Rough figures, taken from calculations and perturbed at random

approximate HSE predicts that the (Cl(O)–Zn(Al)) defect complex in alpha-Al2O3 (R-3c, No. 167) has a binding energy for neutral defects (positive means attraction) of 8.04 eV.